Surrogate-model predictions

ML-r2SCAN+rVV10 predicts that CaZnF<sub>4</sub>(001) covered by NbRh<sub>3</sub>(100) (remark: this method failed a lab check: work of separation) has a work of separation of 1.8 J/m². ML-r2SCAN+rVV10 gives CoGa(110) covered by PtSi(101) a work of separation of 2.8 J/m². ML-r2SCAN+rVV10 predicts that Ag(100) covered by NbIr(100) has a work of separation of 3.2 J/m². ML-r2SCAN+rVV10 gives P-62m Pt2Ge(10-10) on P63/mmc NiSb(10-10) a work of separation of 2.1 J/m².